Crystal, Symmetry, Case, Theory, Remark, Result
melt-quenched amorphous silicon aluminum oxynitride (Si0.83Al0.17O1.441N0.316), -, -, ML-r2SCAN+rVV10, a learned potential made the glass, density 2.49 g/cm³
B2 RhZn, -, -, ML-DFT (r2SCAN), -, resistivity at 300 K 4.7 μΩ cm
GaN with an a-B0.6Ti0.4O1.46N0.16 overlayer, -, -, ML-r2SCAN with hybrid band edges, a learned potential made the glass; this method failed a lab check, electron barrier 1.46 eV
LiGa2FeO6, Fm-3m, -, ML-r2SCAN+U, -, hole mass 1.97 m_e
Li6NbTe4I3, R3, -, ML-DFT (r2SCAN), -, mean lattice thermal conductivity with one isotope of each element at 300 K by the Boltzmann equation in r2SCAN 1.06 W/(m K)
Sr6CaSn3As2, Cmmm, -, ML-DFT (r2SCAN), -, bulk modulus 34.6 GPa
Ca3AlSeO6, Amm2, -, "ML-r2SCAN, quasi-harmonic to first order", -, mean linear thermal expansion at 300 K by r2SCAN 11.5 10⁻⁶/K
Cs2Ta(O2)BrF4, Cmc2_1, -, ML-r2SCAN+rVV10, -, bulk modulus 19.3 GPa
sodium antimony disulfide (NaSbS2), R-3m, "Sb_i diffusion, ion charge: 1, path: the easiest", ML-HSE06 on a learned potential's paths, -, migration barrier 0.53 eV
Ti5N6, P3, -, ML-DFT (r2SCAN), -, estimated band gap 0.00 eV
"β-Al1.25In0.25Ga0.5O3/β-(AlxGa1−x)2O3 (x = 0.75) heterojunction, pseudomorphic on β-Al1.25Ga0.75O3(010)", -, -, an ML model of a dielectric-dependent hybrid + spin-orbit coupling, this method failed a lab check, hole barrier from the first layer into the second 0.02 eV
Y3SbO7, P1, -, ML-DFT (r2SCAN), -, static dielectric constant 17.4